# Values estimated by a neural network for known or invented materials

Formula; Symmetry; Functional; Result
Ca4Al2Te3Se4; Cc; ML-r2SCAN+rVV10; effective hole mass 1.2 mₑ
CsK3ZnBr6; P-43m, no. 215; ML-r2SCAN+rVV10; effective hole mass 5 mₑ
Na3MnNbO6; C2, no. 5; ML-r2SCAN+U; effective hole mass 8 mₑ
Bi2MnPdO6; P-1, no. 2; ML-r2SCAN+U; effective hole mass 2.4 mₑ
Li5In5Si3Ge2; F-43m; ML-DFT-r2SCAN; effective hole mass 0.25 mₑ
Th2PON; P3m1, no. 156; ML-DFT-r2SCAN; effective hole mass 1.1 mₑ
SrEuBr4; P2/m, no. 10; ML-r2SCAN+rVV10; effective hole mass 32 mₑ
CsInF3; Fm-3m, no. 225; ML-DFT-r2SCAN; effective hole mass 1.3 mₑ
Sr3Mn2Ag10Sn5Se10S10; C2/m, no. 12; ML-r2SCAN+rVV10; effective hole mass 1.1 mₑ
C7H8O2; I-4, no. 82; ML-r2SCAN+rVV10; effective hole mass 8 mₑ
half-Heusler TiNiSi; -; ML-DFT-r2SCAN; effective hole mass 1.3 mₑ
Ba5MgGe2IrN8; Pnna, no. 52; ML-DFT-r2SCAN; effective hole mass 5 mₑ
Ag2CdSiSe4; Pmn21; ML-r2SCAN+rVV10, averaged at 300 K; mean hole effective mass m_h* 0.9 mₑ
LiK3O2; Ibam; ML-DFT-r2SCAN; effective hole mass 5 mₑ
Li2In2AsSe4S2; C2, no. 5; ML-HSE06 with spin-orbit coupling where it matters, averaged at 300 K, over all directions; direction-averaged hole mass from HSE06 1.8 mₑ
C8H26O4Pt2; P-1; ML-r2SCAN+rVV10; effective hole mass 13 mₑ